Estimated by a model fitted to DFT

crystal & method & remark & work of separation W_sep [J/m^2] \\
\hline
hexagonal ruthenium(10-10) with a rhombohedral bismuth(0001) overlayer & estimated r2SCAN+rVV10 & - & 2.23 \\
Pm-3m LuMg(111) on Fm-3m Al(111) & estimated r2SCAN+rVV10 & - & 2.22 \\
tetragonal copper gallium telluride (110) with a cubic dysprosium dihydride (110) overlayer & estimated r2SCAN+rVV10 & this method failed a lab check: work of separation & 1.09 \\
hexagonal tungsten diselenide (0001) with a hexagonal hafnium(10-11) overlayer & estimated r2SCAN+rVV10 & this method failed a lab check: work of separation & 1.6 \\
Cmcm TiSi2(021) on P63/mmc Ti(10-10) & estimated r2SCAN+rVV10 & - & 4.09 \\
tetragonal dizirconium silicide (101) with a monoclinic Ni3Sn4(20-1) overlayer & estimated r2SCAN+rVV10 & - & 3.03 \\
titanium aluminide (101) coating on yttrium tantalate (−111) & estimated r2SCAN+rVV10 & this method failed a lab check: a work of adhesion's change between two substrates & 1.52 \\
gold(001) coating on strontium oxide (110) & estimated r2SCAN+rVV10 & this method failed a lab check: a work of adhesion's change between two substrates & 1.16 \\
Pnma YF3(010) on F-43m CuI(100) & estimated r2SCAN+rVV10 & - & 0.22 \\
fcc platinum(110) with a C15 NdPt2(100) overlayer & estimated r2SCAN+rVV10 & - & 4.54 \\
cubic Co2MnGa(110) with a cubic ScPd3(110) overlayer & estimated r2SCAN+rVV10 & - & 3.85 \\
cubic lanthanum(110) with an orthorhombic scandium monogermanide (010) overlayer & estimated r2SCAN+rVV10 & - & 1.79 \\
monoclinic Pt3Si(110) with a hexagonal holmium(0001) overlayer & estimated r2SCAN+rVV10 & - & 4.4 \\
orthorhombic Ba2ZnAs2(010) with a body-centered tetragonal indium(110) overlayer & estimated r2SCAN+rVV10 & this method failed a lab check: work of separation & 0.84 \\
Cu3Au-type PaIr3(100) with a L12 ScRh3(111) overlayer & estimated r2SCAN+rVV10 & - & 4.43 \\
tetragonal rubidium azide (001) with an orthorhombic LaRh(001) overlayer & estimated r2SCAN+rVV10 & this method failed a lab check: work of separation & 0.83 \\